Machine-learning estimates, not calculations

surrogate hybrid DFT (HSE06) gives In on Hf's site next to a vacancy of Hf in monoclinic HfO2 [P21/c] a binding energy E$_b$ (> 0 is attractive) for E$_F$ at the CBM of -0.66 eV.
ML-estimated hybrid DFT (HSE06) predicts that the K–Fe complex (K$_{\mathrm{Si}}$–Fe$_{\mathrm{i}}$) in α-quartz silica has a binding energy E$_b$ (> 0 is attractive) for K$_{\mathrm{Si}}$ (q = 0) + Fe$_{\mathrm{i}}$ (q = +1) -> (K$_{\mathrm{Si}}$-Fe$_{\mathrm{i}}$) (q = +1) of 3.65 eV.
ML-estimated hybrid DFT (HSE06) gives a vacancy of La next to interstitial C in hexagonal La2O3 [P-3m1] (remark: shallow levels aren't counted) a (-1/-3) level relative to the valence band maximum of 3.89 eV.
ML-estimated hybrid DFT (HSE06) gives interstitial Mn next to interstitial Na in 4H-SiC [P63mc] (remark: shallow levels aren't counted) a (+1/0) level's depth below the conduction band minimum of 0.48 eV.
ML-predicted hybrid DFT (HSE06) gives Ba on Zr's site next to interstitial C in monoclinic ZrO2 [P21/c] a binding energy E$_b$ (> 0 is attractive) for Ba$_{\mathrm{Zr}}$ (q = -2) + C$_{\mathrm{i}}$ (q = +1) -> (Ba$_{\mathrm{Zr}}$-C$_{\mathrm{i}}$) (q = -1) of 1 eV.
surrogate hybrid DFT (HSE06) predicts that the F–Sc complex (F$_{\mathrm{N}}$–Sc$_{\mathrm{B}}$) in hexagonal boron nitride (remark: shallow levels aren't counted) has a (-1/-2) level relative to the valence band maximum of 5.05 eV.
ML-hybrid DFT (HSE06) gives the Ga–Be complex (Ga$_{\mathrm{O}}$–Be$_{\mathrm{i}}$) in beta-gallium oxide a binding energy E$_b$ (> 0 is attractive) for Ga$_{\mathrm{O}}$ (q = +3) + Be$_{\mathrm{i}}$ (q = +2) -> (Ga$_{\mathrm{O}}$-Be$_{\mathrm{i}}$) (q = +5) of -1.48 eV.
surrogate hybrid DFT (HSE06) predicts that the Ag–Sr complex (Ag$_{\mathrm{Hf}}$–Sr$_{\mathrm{Hf}}$) in ordered Hf$_{0.5}$Zr$_{0.5}$O$_2$ [Pc] (ordered alloy structure) has a binding energy E$_b$ (> 0 is attractive) for Ag$_{\mathrm{Hf}}$ (q = -1) + Sr$_{\mathrm{Hf}}$ (q = 0) -> (Ag$_{\mathrm{Hf}}$-Sr$_{\mathrm{Hf}}$) (q = -1) of 1.03 eV.
ML-hybrid DFT (HSE06) predicts that the Al–Sr complex (Al$_{\mathrm{W}}$–Sr$_{\mathrm{W}}$) in 2H-tungsten diselenide has a binding energy E$_b$ (> 0 is attractive) for E$_F$ at midgap of 0.88 eV.
ML-predicted hybrid DFT (HSE06) gives B on Sn's site next to Ti on Sn's site in rutile SnO2 [P42/mnm] (remark: shallow levels aren't counted) a (0/-1) level's depth below the conduction band minimum of 1.72 eV.
ML-estimated DFT (r2SCAN) predicts that Ga migration by the interstitial mechanism in BeO [P63mc] (wurtzite, charge -1) has a migration barrier of 1.08 eV.
estimated hybrid DFT (HSE06) predicts that the H–Re complex (H$_{\mathrm{C}}$–Re$_{\mathrm{C}}$) in diamond (carbon) (remark: shallow levels aren't counted) has a (+1/0) level relative to the valence band maximum of 2.44 eV.
ML-hybrid DFT (HSE06) predicts that the C–In complex (C$_{\mathrm{O}}$–In$_{\mathrm{Sc}}$) in C-type scandium oxide (remark: shallow levels aren't counted) has a (+4/+2) level relative to the valence band maximum of 2.69 eV.
ML-predicted hybrid DFT (HSE06) predicts that Mg on Al's site next to Sn on Al's site in wurtzite AlN [P63mc] has a binding energy E$_b$ (> 0 is attractive) for Mg$_{\mathrm{Al}}$ (q = 0) + Sn$_{\mathrm{Al}}$ (q = +1) -> (Mg$_{\mathrm{Al}}$-Sn$_{\mathrm{Al}}$) (q = +1) of 0.11 eV.
estimated hybrid DFT (HSE06) gives the Ag–vacancy complex (Ag$_{\mathrm{Mg}}$–V$_{\mathrm{O}}$) in B1 magnesium oxide a binding energy E$_b$ (> 0 is attractive) for Ag$_{\mathrm{Mg}}$ (q = -1) + V$_{\mathrm{O}}$ (q = +2) -> (Ag$_{\mathrm{Mg}}$-V$_{\mathrm{O}}$) (q = +1) of 1.75 eV.
ML-DFT (r2SCAN) predicts that interstitial Fe (Fe$_{\mathrm{i}}$) diffusion in silicon nitride [P6$_3$/m] (β-phase, 2+ charge state) has a migration barrier of 0.35 eV.